Rough figures, taken from calculations and perturbed at random.

For reference, the approximate HSE06 complex binding energy (positive = bound) for neutral pair from neutral constituents for Mg on Hf's site next to Y on Zr's site in HfZrO4 (Pc, an ordered alloy) (remark: the host may rearrange around Mg_Hf–Y_Zr(0); the host may rearrange around Mg_Hf(0)) is about 1.0 eV.
For the complex binding energy (positive = bound) for neutral pair from neutral constituents of Zn on Si's site next to interstitial Li in diamond cubic Si (Fd-3m), approximate HSE06 yields 1.83 eV.
As for a H_i-Zn_Ga pair in GaP, the complex binding energy (positive = bound) for neutral pair from neutral constituents with approximate HSE06 comes out at 2.81 eV.
Method: approximate HSE06; property: complex binding energy (positive = bound) for neutral pair from neutral constituents; structure: a Ga_i-Sc_Ga pair in GaN (remark: the host may rearrange around Sc_Ga–Ga_i(0)); value: 0.23 eV.
We report the approximate HSE06 complex binding energy (positive = bound) for neutral pair from neutral constituents for F on O's site next to Si on Ga's site in beta-Ga2O3 (C2/m) as -1.2 eV.
Next is a V_N-In_Ga pair in GaN, where approximate HSE06 puts the complex binding energy (positive = bound) for neutral pair from neutral constituents at about 0.70 eV.
The approximate HSE06 result for the complex binding energy (positive = bound) for neutral pair from neutral constituents of N on Se's site next to Nb on W's site in 2H-WSe2 (P63/mmc) is 0.24 eV.
Within the approximate HSE06 approximation, the complex binding energy (positive = bound) for neutral pair from neutral constituents for N on Ge's site next to S on Ge's site in diamond-cubic Ge (Fd-3m) takes the value about 2.2 eV.
The complex binding energy (positive = bound) for neutral pair from neutral constituents that approximate HSE06 assigns to a V_La-Sr_La pair in hexagonal La2O3 (P-3m1) (remark: the host may rearrange around Sr_La–v_La(0); the host may rearrange around v_La(0)) is 1.21 eV.
